Machine-learning estimates, not calculations

fcc Th(100)/β-WP2(010) interface by ML-estimated r²SCAN+rVV10 → work of separation 3.1 J/m²
rhombohedral NaYS2(10-14)/tetragonal Ba2SnO4(001) interface by ML-estimated r²SCAN+rVV10 → work of separation 1.2 J/m²
P6/mmm AlB2(0001) on I4/mmm Sr4As2O(101) by ML-estimated r²SCAN+rVV10 (remark: this method failed a lab check: work of separation) → work of separation 1.1 J/m²
tetragonal MoO2(101)/orthorhombic LaCrO3(110) interface by ML-estimated r²SCAN+rVV10 (remark: this method failed a lab check: work of separation) → work of separation 2.2 J/m²
rhombohedral Ni3Se2(01-12)/bcc Nb(111) interface by ML-estimated r²SCAN+rVV10 → work of separation 3.8 J/m²
tetragonal TiAl(101)/cubic Rb2O(111) interface by ML-estimated r²SCAN+rVV10 (remark: this method failed a lab check: work of separation) → work of separation 0.5 J/m²
rhombohedral BiAlO3(11-20)/antiperovskite Sr3BiN(110) interface by ML-estimated r²SCAN+rVV10 → work of separation 1.5 J/m²
orthorhombic Ge2ON2(010)/triclinic Ca2V2O7(100) interface by ML-estimated r²SCAN+rVV10 → work of separation 1.5 J/m²